Estimates from a network trained on simulations for materials that may not exist:

With an ML model of a learned potential, we obtain for a-Ga₀.₁₃Ge₀.₃₃As₀.₂₁S₀.₃₃ a density of 4.1 g/cm³.

With an ML model of a learned potential, we obtain for a-Ga₀.₁₆Sb₀.₂₄Te₀.₃₉Se₀.₂₁ a density of 5.5 g/cm³.

With an ML model of a learned potential, we obtain for a-Ge₀.₁₉As₀.₁₁Te₀.₁₆S₀.₅₄ a density of 3.3 g/cm³.

Calculations on a-SiYOxNy (Si:Y = 54:46, O:N = 61:39) with an ML model of a learned potential yield a density of 4.0 g/cm³.

With an ML model of a learned potential, we obtain for a-YSiAlOxNy (Y:Si:Al = 57:39:4, O:N = 90:10) a density of 4.2 g/cm³.

With an ML model of a learned potential, we obtain for a-SiSrOxNy (Si:Sr = 83:17, O:N = 70:30) a density of 2.9 g/cm³.

With an ML model of a learned potential, we obtain for amorphous Te67Y33 oxide a density of 4.8 g/cm³.

Calculations on amorphous Si62Al30Ta8 oxide with an ML model of a learned potential yield a density of 2.7 g/cm³.

Calculations on a-Sb₀.₂₈S₀.₇₂ with an ML model of a learned potential yield a density of 3.6 g/cm³.

With an ML model of a learned potential, we obtain for a-Ga₀.₁₈Ge₀.₂₃As₀.₁₇Se₀.₄₂ a density of 4.7 g/cm³.

With an ML model of a learned potential, we obtain for amorphous As55Sb45 a density of 5.5 g/cm³.

Calculations on amorphous Si90La10 oxynitride with 16% N with an ML model of a learned potential yield a density of 2.8 g/cm³.